Every entry in this file is a machine-learned estimate of what the listed functional would return, not a calculated or measured result. Some random noise has been added.

Surrogate HSE06 pairing energy for neutral defects (positive means attraction) for Ga on Si's site next to Mg on Si's site in zinc-blende SiGe (F-43m, an ordered alloy): 0.5 eV.
For Sb on Ge's site next to interstitial Ru in zinc-blende SiGe (F-43m, an ordered alloy), surrogate HSE06 gives the binding energy (neutral pair from neutral constituents, positive means attraction) as 0.29 eV.
For the E_bind (energy cost of separating the pair) for neutral defects of La on Si's site next to interstitial Pt in zinc-blende SiGe (F-43m, an ordered alloy), surrogate HSE06 yields 2.2 eV.
We report the surrogate HSE06 pair binding energy (neutral pair from neutral constituents, > 0 is attractive) for the Li-Ru pair (Li_Si–Ru_Si) in zinc-blende SiGe (#216, alloy in an ordered configuration) as 0.93 eV.
This section concerns a vacancy whose nearest neighbours include one In and two Bi in diamond-cubic Ge (Fd-3m), whose total association energy (energy released when the vacancy and all dopants come together, all species neutral) in surrogate HSE06 is 4.3 eV.
